Estimates, from a fitted model

For each compound: ML-estimated refractive index; ML-estimated band gap [eV]; ML-estimated thermal conductivity [W m⁻¹ K⁻¹]; ML-estimated low-frequency dielectric constant
P₂O: 2.36, 2.5, 13, 6.6
KLi₃NiCl₆: 1.63, 3.4, 1.1, 5.9
SrZn₃Sb₆SO₂₂: 1.87, 3.6, 4.0, 11.5
MnVH₆NO₅: 1.82, 2.7, 1.6, 7.8
NaMg₄SbO₇: 1.76, 5.0, 3.6, 10.5
Ba₂SO₅: 1.70, 5.5, 1.9, 10.3
(NH₄)₂SnBr₆ [Fm3̄m, no. 225]: 1.83, 2.8, 1.0, 6.5
TbLaO₃: 2.08, 5.2, 2.2, 27.8
BaNi₆O₂₀Se₅: 1.86, 3.6, 3.1, 7.4
KZn2B3O7: 1.60, 4.2, 3.1, 6.1
Ca₃Fe₂Si₃S₁₂: 2.26, 2.0, 1.6, 10.5
In6PbO10: 2.20, 3.3, 3.6, 22.3
In₂CF₂: 2.44, 2.1, 2.5, 15.1
MgSe₃Ti: 3.42, 0.69, 1.2, 31.8
TiSiO₄: 2.02, 4.2, 6.1, 11.9